crystal; space group; method; electron effective mass m* [m_e]
Rb3Pb2Br7; I4/mmm; ML-r²SCAN+U+rVV10; 0.32
C12H10ClFN2O2; P-1; ML-r²SCAN+rVV10; 7.0
O8 Re1 Sr3 Te1; P63/m; ML-r2SCAN; 5.5
Mn2 Pt1 S8 Se5 W4; P21; ML-r²SCAN+rVV10; 2.20
Ba2Cu3O5; Immm; ML-r2SCAN; 1.95
Cs3La2PuS6; C2/m; ML-r²SCAN+rVV10; 15.9
Ga2 S5 Sr2; Pbca; ML-r2SCAN; 0.59
Br1 Cl1 Eu2 Mn1 O2; I4mm; ML-r2SCAN; 0.56
Bi2 O7 Pb2; P-1; ML-r2SCAN; 0.81
Cl2 H1 K1 Sn1; P21/m; ML-r²SCAN+rVV10; 0.60
Na2LaNpO6; P21/c; ML-r2SCAN; 37
rubidium cadmium bromide (RbCdBr3); Pnma; ML-r2SCAN; 0.38
Bi1 Cl1 O7 Te3; P21/c; ML-r²SCAN+U+rVV10; 1.56
As2 K1 Na1 Sn2; P3m1; ML-r²SCAN+rVV10; 0.232
uranyl hydroxide (UO2(OH)2); Cmce; ML-r²SCAN+rVV10; 7.5
Ti2Sn9Pt6Pb3O40; Cmc21; ML-r²SCAN, without spin-orbit coupling, over all directions; 0.48
Mg4In2As3Br5; Cmm2; ML-HSE06 with spin-orbit coupling where it matters; 0.246
Na2 Rb2 Te4 Th1; C2/m; ML-r²SCAN+rVV10; 0.86
LaBiSnS5; Pbam; ML-r²SCAN+rVV10; 0.29
Hf2 O5 Te2 Y2; C2/m; ML-r²SCAN+rVV10; 0.90
Br3 Pb3 Sb1; Cm; ML-r²SCAN+rVV10; 0.256
Cl5 I2 K3 Mn2; I4/mmm; ML-r²SCAN+U; 2.29
Al1 B1 Be1 O4; Pc; ML-r2SCAN; 0.53
H14C11N4O4; I41/a; ML-r²SCAN+rVV10; 8.8